# Properties predicted by machine learning for possibly hypothetical materials (not calculations)

At the ML-r2SCAN+rVV10 level, the (103) surface of Mg4Sb2O (space group I4/mmm) shows an ionisation energy of 3.87 eV. At the ML-DFT-r2SCAN level, NiMo5Pd2W (space group #71) shows a predicted band gap of 0.00 eV. At the ML-r2SCAN+rVV10 level, I4/mmm SrO2 (001) covered by F-43m CdSe (110) (remark: this method failed a lab check) shows a separation work of 0.31 J/m^2. At the ML-r2SCAN+rVV10 level, bilayer WS2 (remark: this method failed a lab check) shows an interfacial work of separation of 0.344 J/m^2. According to ML-DFT-r2SCAN, CaCu2As2PbO8 (space group #2) has a high-frequency dielectric constant of 4.37. At the ML-r2SCAN+rVV10 level, amorphous Y82Zr18 oxide (remark: a learned potential made the glass) shows a Young's modulus of 118 GPa. According to ML-r2SCAN with HSE06 band edges, Er on Zn's site in ZnSn2O5 (space group Cmcm) (remark: further charges may be stable; 4f levels left out) has a (0/+) thermodynamic transition level above the valence band edge of 2.70 eV. According to ML-r2SCAN with HSE06's shift, amorphous B22Nb9.2Hf4.3O64.5 (remark: a learned potential made the glass; this method failed a lab check) has a predicted optical band gap (Tauc) of 4.60 eV.